Approximate values from a learned model for possibly hypothetical materials (not simulated directly)

Within ML-HSE06, Ga$_{9}$Si$_{8}$Sb$_{16}$Te$_{56}$S$_{11}$ glass (at.%) (remark: a learned potential made the glass) is found to have an estimated gap without tail states of 1.52 eV.
(SiO$_{2}$)$_{0.96}$(SrO)$_{0.04}$ glass was studied in ML-r2SCAN (remark: a learned potential made the glass), where its estimated gap with tail states equals 4.79 eV.
Within ML-r²SCAN+D3, Si$_{12}$As$_{29}$Sb$_{16}$Te$_{30}$Se$_{13}$ glass (at.%) (remark: a learned potential made the glass) is found to have an estimated gap without tail states of 1.26 eV.
Within ML-r2SCAN, amorphous Si45La29Al17Ta9 oxide (remark: a learned potential made the glass) is found to have an estimated gap with tail states of 4.34 eV.